Machine-learning estimates, not calculations

We ran ML-predicted r²SCAN+rVV10 on Fm-3m Ac(111) on Fd-3m Si(111) (remark: this method failed a lab check: work of separation) and found that its W_sep is 3.09 J/m².
When Hf(10-11) on top of CuBSe2(110) is calculated with ML-predicted r²SCAN+rVV10 (remark: this method failed a lab check: work of separation), the W_sep is 2.79 J/m².
When P4/nmm ThOSe(001) on I4/mmm K2MgH4(001) is calculated with ML-predicted r²SCAN+rVV10, the W_sep is 0.31 J/m².
We ran ML-predicted r²SCAN+rVV10 on Co2FeAl(100) on top of BaNb4O6(100) and found that its W_sep is 4.69 J/m².